Estimates, from a fitted model

For each compound: ML-estimated Debye temperature Θ_D [kelvins]; ML-estimated formation enthalpy [eV/atom]; ML-estimated volume modulus [GPa]
BaCrSe4 | 170 -1.1 30.3
SrGa2Ni2 | 260 -0.43 66
Ti0.493Nb0.087Rh0.36Se2 | 220 -0.9 44.3
Sn2AuI | 140 -0.21 43.1
Al3SiIr (P213) | 420 -0.59 142
LaSn2Ru3 | 300 -0.37 137
YbPd0.744Co1.116As2 | 240 -0.78 103
Co2S15Rh15 | 360 -0.49 154
SrCu2As1.7P0.3 | 260 -0.61 69
Sr8Tl20.75Si25.25 | 210 -0.10 49.1
SrIr2Ge2 | 280 -0.66 97
YNi2As2 | 330 -0.8 112
KOs2Se5.4S0.6 | 170 -0.49 33.7
Sb2RhSe | 240 -0.43 96
Mo0.98Re0.02 | 450 -0.02 266
Fe0.76Co0.24Sb2O4 | 260 -1.5 51
F0.12H1.88 | 170 -0.06 1.77
CrGeFe2 | 480 -0.08 177
BaBi2 | 140 -0.76 36.5
Ni2SnRh (Fm-3m) | 300 -0.30 182
YB2Rh3 (P6/mmm) | 530 -0.73 226
KGaSi | 320 -0.20 34.9
Ho3WB7 | 580 -0.66 194
PrCo2Al9 | 480 -0.43 96
Mn0.95Sc0.05AlCu2 | 350 -0.17 109
BaSi3 | 340 -0.35 44.8
Y3AuS6 | 270 -1.8 76
BaIr2As2 | 240 -0.70 83
Ba0.42Ni4Sb5.39Sn6.61 | 270 -0.27 85
zirconium monogermanide (ZrGe) | 420 -0.9 130
TaSn2B2 | 370 -0.26 145
AlPd2W | 280 -0.39 206